Surrogate-model predictions

| crystal | functional | remark | ideal work of separation (W_sep) [J m⁻²] |
|---|---|---|---|
| PtCoO2 (01-12) [R-3m]/InGaAs2 (100) [P-4m2] [zincblende (110)] | ML-predicted r²SCAN+rVV10 | this method failed a lab check: work of separation | 1.48 |